A hydrogen interstitial defect in tetragonal cesium silver oxide (CsAgO) (space group I4/mmm) was studied in ML-DD-RSH-CAM (remark: further charges may be stable), where its transition level above valence band (0/-1) equals 3.7 eV.